formula & symmetry & case & functional & remark & result \\
\hline
Ni$_{3}$Cu$_{2}$Li$_{6}$Ge$_{9}$Br$_{4}$O$_{36}$ & P$\bar{1}$, no. 2 & - & ML-HSE06 & - & estimated VBM–CBM gap 2.73 eV \\
TiAuCsSe$_{3}$ & C2/m, no. 12 & - & ML-r2SCAN and r2SCAN+rVV10 & - & electronic dielectric constant 6.79 \\
BiAgYb & Amm2, no. 38 & - & ML-r2SCAN+rVV10 & - & plasma frequency 2.14 eV \\
Ga$_{2}$In$_{2}$Sb$_{3}$Te & C2/c, no. 15 & - & ML-r2SCAN+rVV10 & - & estimated VBM–CBM gap 0.00 eV \\
RbSH & P21/m & - & ML-r2SCAN+rVV10 & without LO-TO splitting & maximum zone-center phonon frequency (no LO-TO splitting) 2773 cm⁻¹ \\
bismuth oxybromide monolayer on a copper(100) electrode & - & - & ML-r2SCAN+rVV10 with HSE06 band edges & this method failed a lab check & electron injection barrier -0.51 eV \\
NaTa0.25Sb0.75O3/PbTiO3 on KTaO3(001) & - & - & an ML model of a dielectric-dependent hybrid + SOC & this method failed a lab check & ΔE$_{v}$ (NaTa$_{0.25}$Sb$_{0.75}$O$_{3}$ relative to PbTiO$_{3}$) -1.66 eV \\
amorphous Ge8As15In41Te36 & - & - & ML-r²SCAN & a learned potential made the glass & low-frequency dielectric constant 26.3 \\
CaAs$_{2}$ & Pnnm, no. 58 & (010) slab & ML-r²SCAN & - & E$_{vac}$ − E$_{F}$ 3.12 eV \\
In$_{0.125}$Ga$_{0.875}$As$_{0.4375}$Sb$_{0.5625}$/Cd$_{0.3125}$Mg$_{0.6875}$S$_{0.625}$Se$_{0.375}$ heterostructure, strained to InP (001) & - & - & ML-HSE06 + SOC & this method failed a lab check & ΔE$_{c}$ (Cd$_{0.3125}$Mg$_{0.6875}$S$_{0.625}$Se$_{0.375}$ relative to In$_{0.125}$Ga$_{0.875}$As$_{0.4375}$Sb$_{0.5625}$) 0.22 eV \\
FeSn2TeO6 & R3 & - & ML-r2SCAN+U+rVV10 & - & modulus of rigidity 24.9 GPa \\
boron oxide (01$\bar{1}$1) (trigonal boria type)/hafnium(0001) interface & - & - & ML-r2SCAN+rVV10 with HSE06 band edges & - & electron injection barrier 3.16 eV \\